Surrogate-model predictions

According to estimated r2SCAN+rVV10, the TaNi₂(001) (I4/mmm)/NiSb(101̄0) (P6₃/mmc) interface has a work of separation of 2.87 J/m². At the estimated r2SCAN+rVV10 level, the ZrB₁₂(111) (Fm3̄m)/NiAl(111) (Pm3̄m) interface shows a work of separation of 4.23 J/m². At the estimated r2SCAN+rVV10 level, the LaH₂(111) (Fm3̄m)/ZrTe₅(010) (Cmcm) interface shows a work of separation of 1.52 J/m². According to estimated r2SCAN+rVV10, Bi(0001) on anti-CdI2-type Nb₂C(0001) (remark: this method has passed no lab check, and failed one on pairs that react) has a work of separation of 2.14 J/m². At the estimated r2SCAN+rVV10 level, the SrPd₅(112̄1) (P6/mmm)/Ni₃C(011̄2) (R3̄c) interface shows a work of separation of 3.54 J/m². According to estimated r2SCAN+rVV10, the V₃S(110) (I4̄2m)/TaB₂(101̄1) (P6/mmm) interface has a work of separation of 3.3 J/m². At the estimated r2SCAN+rVV10 level, Pmmn CuTe(001) on I4/mmm TiGa3(112) shows a work of separation of 0.74 J/m². At the estimated r2SCAN+rVV10 level, the Hf(0001) (P6₃/mmc)/NiSb₂(110) (Pnnm) interface shows a work of separation of 3.44 J/m². At the estimated r2SCAN+rVV10 level, the LuPd(110) (Pm3̄m)/Ti₂AlN(101̄0) (P6₃/mmc) interface shows a work of separation of 1.89 J/m². At the estimated r2SCAN+rVV10 level, the V(100) (Im3̄m)/SrHfO₃(010) (Pnma) interface (remark: this method failed a lab check: work of separation) shows a work of separation of 2.56 J/m². According to estimated r2SCAN+rVV10, P6/mmm LaCu2(10-11) on P6/mmm NbAu2(10-10) has a work of separation of 3.1 J/m². According to estimated r2SCAN+rVV10, the Ga₂Se₃(010) (Cc)/BeTe(110) (F4̄3m) interface has a work of separation of 1.04 J/m². According to estimated r2SCAN+rVV10, the Ir₄Si₅(100) (P2₁/m)/PbF₂(111) (Fm3̄m) interface (remark: this method failed a lab check: work of separation) has a work of separation of 0.95 J/m². At the estimated r2SCAN+rVV10 level, the B(101̄1) (R3̄m)/SeO₂(100) (P4₂/mbc) interface shows a work of separation of 2.92 J/m². At the estimated r2SCAN+rVV10 level, Ag(001) on CrB-type YSi(111) (remark: this method has passed no lab check, and failed one on pairs that react) shows a work of separation of 1.84 J/m². At the estimated r2SCAN+rVV10 level, the LiGa(100) (Fd3̄m)/In₄Te₃(010) (Pnnm) interface (remark: this method failed a lab check: work of separation) shows a work of separation of 0.61 J/m². According to estimated r2SCAN+rVV10, Pt(111) on MgB-terminated aluminium diboride-type MgB₂(101̄4) (remark: this method has passed no lab check, and failed one on pairs that react) has a work of separation of 3.75 J/m². At the estimated r2SCAN+rVV10 level, Hf(0001) on V-terminated cubic perovskite-type SrVO₃(001) (remark: this method has passed no lab check, and failed one on pairs that react) shows a work of separation of 3.56 J/m². At the estimated r2SCAN+rVV10 level, the RhTe(101̄0) (P6₃/mmc)/InGaO₃(0001) (P6₃/mmc) interface (remark: this method failed a lab check: work of separation) shows a work of separation of 0.74 J/m². According to estimated r2SCAN+rVV10, the MgB₂(101̄0) (P6/mmm)/Rh₂P(110) (Fm3̄m) interface has a work of separation of 3.55 J/m². At the estimated r2SCAN+rVV10 level, Fm-3m MnS(100) on Fd-3m Ca2Nb2O7(110) shows a work of separation of 0.86 J/m². At the estimated r2SCAN+rVV10 level, the Si₃N₄(101̄0) (P31c)/CaTiO₃(001) (Pnma) interface shows a work of separation of 3.32 J/m². According to estimated r2SCAN+rVV10, K(110) on TiSi₂(001) (C54 type) (remark: this method has passed no lab check, and failed one on pairs that react) has a work of separation of 0.79 J/m². At the estimated r2SCAN+rVV10 level, the LaPb₃(100) (Pm3̄m)/Mo(100) (Im3̄m) interface shows a work of separation of 2.85 J/m². At the estimated r2SCAN+rVV10 level, the ZnSe(110) (F4̄3m)/V₂MoO₈(010) (Cmm2) interface shows a work of separation of 0.49 J/m². According to estimated r2SCAN+rVV10, P63/mmc La(0001) on Fm-3m Pd(100) has a work of separation of 4.33 J/m². According to estimated r2SCAN+rVV10, the HfPdSn(100) (F4̄3m)/CaHBr(001) (P4/nmm) interface has a work of separation of 0.44 J/m². According to estimated r2SCAN+rVV10, the V₃B₄(001) (Immm)/Ti(101̄0) (P6₃/mmc) interface has a work of separation of 5.34 J/m². According to estimated r2SCAN+rVV10, Pm-3m NdCd(110) on R-3m B13C2(0001) has a work of separation of 3.04 J/m². At the estimated r2SCAN+rVV10 level, the Zr₂InN(0001) (P6₃/mmc)/Pd₂B(101) (Pnnm) interface shows a work of separation of 4.48 J/m². At the estimated r2SCAN+rVV10 level, the CsH(100) (Fm3̄m)/Cs₂S(001) (Pnma) interface shows a work of separation of 0.3 J/m². At the estimated r2SCAN+rVV10 level, the RuO₂(100) (P4₂/mnm)/Cu₃NbS₄(110) (P4̄3m) interface (remark: this method failed a lab check: work of separation) shows a work of separation of 1.33 J/m².